Estimates, from a fitted model

compound | ML-estimated volume per atom [Å³/atom]
triclinic H₈BC₇O₃Cl (#2) is 10.41
cubic Mg₆Rh₁₆Ga₇ intermetallic (#225) is 14.17
Fe₃Tl₇IO₁₃ is 17.52
LiMgSbS3 is 20.7
calcium mercury oxide CaHgO₂ is 16.65
gadolinium indium telluride GdInTe₂ is 32.1
CaAl₃ intermetallic is 20.6
YbZn₂Bi₂ intermetallic is 27.3
DyGaWO6 (Pna21) is 11.86
strontium mercury gallium oxide SrHgGa₄O₈ is 14.00
Ca3ZrV2O9 is 11.62
Sn₀.₉₅Si₀.₀₅P₃ is 20.8
ZrNb₃ intermetallic is 19.21
InK₂H₈Cl₅O₄ is 15.84
Li₅ReH₃CO₉ is 10.70
monoclinic ZrH₁₂Br₃O₆ (#13) is 12.20
IrAl₂C₄Cl₇O₄ is 23.0
SrNaB₅O₉ is 11.26
cubic zinc rhodium sulfide Zn₂RhS₆ (#225) is 17.50
YH₃(CO₂)₃ is 10.19
BiFeSCl₄ is 25.8
LiSc₃ intermetallic is 24.0
hexagonal SmAlAu intermetallic (#189) is 21.3
indium zinc silver selenide InZn₃AgSe₅ is 24.4
gadolinium barium fluoride Gd₃BaF₃ is 22.2
Cd₂Mn₂K₂Si₃O₁₁ is 13.31
ZnAs₂Br₂O₃ is 21.0
KAs₄O₁₀ is 13.11
barium titanium lithium oxide BaTi₂Li₂O₆ is 11.69
gadolinium gold gallium germanide GdAuGa₄Ge₂ is 19.48
rubidium lithium terbium fluoride Rb₂LiTbF₆ is 15.74
CaGeBr₆ is 32.0